Neither calculated nor measured, every value below is a machine-learned model's estimate of what the named method would find. Some random noise has been added.

For a defect pair in SiGe, ordered as zinc blende (the real alloy is random) with one As atom in place of a host Ge atom next to an interstitial Ni atom, the estimated HSE06 pair stabilization energy (energy saved by combining two neutral defects into a neutral complex) is 0.5 eV.
The predicted binding energy (cost of moving the two defects far apart, all species neutral) for substitutional Zr and the Al_i defect in adjacent positions in the Ge (Fd-3m) lattice, using estimated HSE06, is about 3.4 eV.
Next is Zr occupying one Ge site paired with the B_i defect at nearest-neighbour distance in germanium (remark: all defects neutral), where estimated HSE06 puts the binding energy at about 1.4 eV.
Within estimated HSE06, the interstitial binding energy (relative to the existing neutral cluster and a distant neutral interstitial, positive if bound) for an extra Mn atom between lattice sites bound to a vacancy with two N on neighbouring lattice sites in silicon comes to 1.99 eV.
In the estimated HSE06 description of silicon containing the Ti_i defect attached to a single S2V defect (remark: all defects neutral), the incremental interstitial binding energy is 2.1 eV.
Entry for a single Nb atom replacing Si with substitutional Zr on the Ge site as its nearest neighbour in SiGe: estimated HSE06 pair binding energy (neutral charge states, negative if unbound) = 2.63 eV.
Here the pair stabilization energy (energy saved by combining two neutral defects into a neutral complex) for the N-on-Ge substitution as a nearest neighbour of S at a site normally held by Si in SiGe, ordered as zinc blende (the real alloy is random) is given by estimated HSE06 as 2.67 eV.
Estimated HSE06 puts the neutral binding energy (referenced to the two isolated neutral defects, positive if pairing is favoured) for the Au_i defect as a nearest neighbour of the Hf interstitial in SiGe, ordered as zinc blende (the real alloy is random) at 1.6 eV.
Evaluating the incremental binding energy (separate cluster and interstitial minus the combined complex, all neutral) for Ti at an interstitial site trapped by the vacancy-centred TeV cluster in Si (Fd-3m) with estimated HSE06 gives 2.9 eV.
Here the interstitial trapping energy (energy before capture minus energy after, neutral charge states throughout) for a cluster of four N substituted next to a vacancy in Si after capturing interstitial H is given by estimated HSE06 as 1.7 eV.
We report the estimated HSE06 pair binding energy for the B-on-Ge substitution as a nearest neighbour of substitutional Sb on the Ge site in SiGe, ordered as zinc blende (the real alloy is random) (remark: all defects neutral) as 1.2 eV.
For reference, the estimated HSE06 pair binding energy (neutral charge states, negative if unbound) for SiGe, ordered as zinc blende (the real alloy is random) with La at a site normally held by Si sitting right next to the Sb_Ge substitutional defect is 1.98 eV.
Based on estimated HSE06, the stepwise interstitial binding energy for Zr at an interstitial site held at a vacancy with two Ga on neighbouring lattice sites in silicon (remark: all defects neutral) is estimated at about 2.26 eV.
The estimated HSE06 prediction for the pair binding energy (energy of the isolated neutral defects minus that of the neutral pair) of a defect pair in Si (Fd-3m) with a single F atom replacing Si next to one Nb atom in an interstitial position is 2.8 eV.
In this work, the capture energy (drop in energy on adding one neutral interstitial to the neutral cluster) for an interstitial Mn atom added to a vacancy whose nearest neighbours include three In in silicon at the estimated HSE06 level is 1.7 eV.
Q: What is the estimated HSE06 pair binding energy (energy of the isolated neutral defects minus that of the neutral pair) for the nearest-neighbour pair of substitutional F on the Ge site and Na substituting for Ge in SiGe, ordered as zinc blende (the real alloy is random)? A: 2.66 eV.
